Estimates for ideal, clean interfaces

| Formula | Functional | Remark | Work of separation [J/m²] |
|---|---|---|---|
| I4/mmm TiAl3(101) on I4/mmm WSi2(110) | estimated r2SCAN+rVV10 | - | 3.71 |
| CoPt (101) [P4/mmm] with a Zr5Te6 (10-11) [P-3m1] overlayer | estimated r2SCAN+rVV10 | - | 1.64 |
| Sr3P4 (100) [Fdd2] with a ScGe2 (010) [Cmcm] overlayer | estimated r2SCAN+rVV10 | this method failed a lab check: work of separation | 1.37 |
| BaTiO3 (100) [Amm2] with a Cu (111) [Fm-3m] overlayer | estimated r2SCAN+rVV10 | this method failed a lab check: work of separation | 1.16 |
| Cd(0001) on RuB2(210) (ruthenium diboride structure) | estimated r2SCAN+rVV10 | this method has passed no lab check, and failed one on pairs that react | 1.92 |
| TiO2 (101) [P42/mnm] with a GdScO3 (100) [Pnma] overlayer | estimated r2SCAN+rVV10 | - | 1.61 |
| Fm-3m NiO(100) on Pa-3 RuSe2(100) | estimated r2SCAN+rVV10 | - | 0.89 |
| SnO (001) [P4/nmm] with a NbGa3 (101) [I4/mmm] overlayer | estimated r2SCAN+rVV10 | this method failed a lab check: work of separation | 0.97 |
| RuB2 (001) [Pmmn] with a VTc (100) [Pm-3m] overlayer | estimated r2SCAN+rVV10 | - | 5.78 |
| Y4C5 (110) [Pbam] with a WSi2 (001) [I4/mmm] overlayer | estimated r2SCAN+rVV10 | - | 2.6 |
| Im-3m Nb(110) on Fm-3m NbN(100) | estimated r2SCAN+rVV10 | - | 3.18 |
| SnO2 (110) [P42/mnm] with a MnAs (10-10) [P63/mmc] overlayer | estimated r2SCAN+rVV10 | this method failed a lab check: work of separation | 1.19 |
| GaP (110) [F-43m] with a Be (0001) [P63/mmc] overlayer | estimated r2SCAN+rVV10 | this method failed a lab check: work of separation | 1.34 |
| interface between La (111) and ZrN (110) | estimated r2SCAN+rVV10 | this method has passed no lab check, and failed one on pairs that react | 2.94 |
| R-3m Bi3Se4(0001) on I-42m Cu2CdSnTe4(101) | estimated r2SCAN+rVV10 | this method failed a lab check: work of separation | 0.37 |
| Ag(111) on PtSi(111) (MnP structure) | estimated r2SCAN+rVV10 | this method has passed no lab check, and failed one on pairs that react | 2.1 |